Output of a DFT surrogate for possibly hypothetical materials (not simulated directly).

When TaMg4Ba (space group Pmma, no. 51) is calculated with ML-DFT-r2SCAN, the colour CIELAB (L*) is 81.0.
When Au9MgSc2 (space group P4/mmm, no. 123) is calculated with ML-DFT-r2SCAN, the colour CIELAB (L*) is 79.0.
We ran ML-DFT-r2SCAN on PtCa (space group Pmmn, no. 59) and found that its colour CIELAB (L*) is 76.6.
We ran ML-r²SCAN+rVV10 on AuCuTe2 (space group C2/m, no. 12) and found that its colour CIELAB (L*) is 76.7.
We ran ML-DFT-r2SCAN on Ga2Ni9Cu (space group P4/mmm, no. 123) and found that its colour CIELAB (L*) is 84.8.
We ran ML-DFT-r2SCAN on AlAu2BaGe (space group P4/nmm, no. 129) and found that its colour CIELAB (L*) is 79.6.
We ran ML-DFT-r2SCAN on SnGa7 (space group Fm-3m, no. 225) and found that its colour CIELAB (L*) is 96.5.
When MnHf4 (space group I4/m, no. 87) is calculated with ML-DFT-r2SCAN, the colour CIELAB (L*) is 76.8.